Estimates for ideal, clean interfaces

As2Te3(001) [C2/m]/CuGaS2(110) [I-42d] junction by ML-estimated r2SCAN+rVV10 -> work of interfacial separation 0.34 J/m^2
Pna21 CdP2(110) on I-4 ZnAl2Se4(100) by ML-estimated r2SCAN+rVV10 -> work of interfacial separation 0.24 J/m^2
Hf3Te2(001) [I4/mmm]/BaAl2O4(0001) [P6322] junction by ML-estimated r2SCAN+rVV10 (remark: this method failed a lab check: work of separation) -> work of interfacial separation 0.41 J/m^2
Pm-3n Mo3Ge(100) on P4132 Mo3Al2C(100) by ML-estimated r2SCAN+rVV10 -> work of interfacial separation 4.8 J/m^2
P31c Si3N4(10-10) on Pnma NaMgF3(001) by ML-estimated r2SCAN+rVV10 -> work of interfacial separation 2.29 J/m^2
P4/mmm FePt(001) on Fd-3m Ca2Ta2O7(100) by ML-estimated r2SCAN+rVV10 (remark: this method failed a lab check: work of separation) -> work of interfacial separation 1.13 J/m^2
AlTi4N3(0001) [P63/mmc]/Bi(01-12) [R-3m] junction by ML-estimated r2SCAN+rVV10 -> work of interfacial separation 3.03 J/m^2
interface between W(110) and delafossite-structured PdCoO2(01−12) by ML-estimated r2SCAN+rVV10 (remark: this method has passed no lab check, and failed one on pairs that react) -> work of separation (WoS) 3.6 J/m^2
NbAs(101) [I41md]/Cu(100) [Fm-3m] junction by ML-estimated r2SCAN+rVV10 -> work of interfacial separation 2.7 J/m^2
MoP(0001) [P-6m2]/CuInSe2(101) [I-42d] junction by ML-estimated r2SCAN+rVV10 (remark: this method failed a lab check: work of separation) -> work of interfacial separation 3.2 J/m^2
TlBr(110) [Pm-3m]/AlInAs2(001) [P-4m2] [zincblende (100)] junction by ML-estimated r2SCAN+rVV10 -> work of interfacial separation 0.58 J/m^2
Fe3Si(110) [Fm-3m]/TiN(100) [Fm-3m] junction by ML-estimated r2SCAN+rVV10 -> work of interfacial separation 2.43 J/m^2
NdCd(110) [Pm-3m]/ZrTe(10-10) [P-6m2] junction by ML-estimated r2SCAN+rVV10 -> work of interfacial separation 1.24 J/m^2
I-42m Cu2CdSiTe4(001) on F-43m TbNiSb(100) by ML-estimated r2SCAN+rVV10 -> work of interfacial separation 1.34 J/m^2
Pm-3m RuAl(111) on Pnma IrSi(011) by ML-estimated r2SCAN+rVV10 -> work of interfacial separation 4.61 J/m^2
interface between Tl(0001) and TaN(001) (rock salt type) by ML-estimated r2SCAN+rVV10 (remark: this method has passed no lab check, and failed one on pairs that react) -> work of separation (WoS) 1.15 J/m^2
WSe2(0001) [P63/mmc]/Ca2Ge(100) [Pnma] junction by ML-estimated r2SCAN+rVV10 -> work of interfacial separation 0.65 J/m^2
Hf(10-11) [P63/mmc]/K2SiF6(111) [Fm-3m] junction by ML-estimated r2SCAN+rVV10 (remark: this method failed a lab check: work of separation) -> work of interfacial separation 0.44 J/m^2
CrB(111) [Cmcm]/PrN(100) [Fm-3m] junction by ML-estimated r2SCAN+rVV10 (remark: this method failed a lab check: work of separation) -> work of interfacial separation 1.77 J/m^2
K(110) [Im-3m]/YB12(111) [Fm-3m] junction by ML-estimated r2SCAN+rVV10 -> work of interfacial separation 1.46 J/m^2
PdHg(110) [P4/mmm]/HfSe3(001) [P21/m] junction by ML-estimated r2SCAN+rVV10 (remark: this method failed a lab check: work of separation) -> work of interfacial separation 0.79 J/m^2
Ru4Si3(010) [Pnma]/AlF3(10-11) [R-3c] junction by ML-estimated r2SCAN+rVV10 (remark: this method failed a lab check: work of separation) -> work of interfacial separation 0.62 J/m^2
P4/mmm TiAl(101) on Pnma P2O5(100) by ML-estimated r2SCAN+rVV10 (remark: this method failed a lab check: work of separation) -> work of interfacial separation 0.75 J/m^2
Al(110) [Fm-3m]/Sr(0001) [P63/mmc] junction by ML-estimated r2SCAN+rVV10 -> work of interfacial separation 1.64 J/m^2
YCo5(10-10) [P6/mmm]/InNbO4(010) [P2/c] junction by ML-estimated r2SCAN+rVV10 (remark: this method failed a lab check: work of separation) -> work of interfacial separation 2.4 J/m^2
P-4m2 Ga2AsP(112) [zincblende (110)] on I41/amd HfSiO4(101) by ML-estimated r2SCAN+rVV10 -> work of interfacial separation 0.64 J/m^2
P-31m Ta2N(10-10) on I-42m NiSi3P4(102) by ML-estimated r2SCAN+rVV10 (remark: this method failed a lab check: work of separation) -> work of interfacial separation 2.81 J/m^2
Cmcm YSi(010) on Pm-3m NdCd(110) by ML-estimated r2SCAN+rVV10 -> work of interfacial separation 1.7 J/m^2
Immm Nb3B4(001) on P42/mnm RuO2(110) by ML-estimated r2SCAN+rVV10 -> work of interfacial separation 4.63 J/m^2
Hf3AlN(010) [Cmcm]/TiC(100) [Fm-3m] junction by ML-estimated r2SCAN+rVV10 -> work of interfacial separation 3.7 J/m^2
ThNi2(0001) [P6/mmm]/YSi2(11-20) [P6/mmm] junction by ML-estimated r2SCAN+rVV10 -> work of interfacial separation 3.79 J/m^2
P-62m Pt2Ge(10-11) on Fm-3m MgO(100) by ML-estimated r2SCAN+rVV10 (remark: this method failed a lab check: work of separation) -> work of interfacial separation 0.94 J/m^2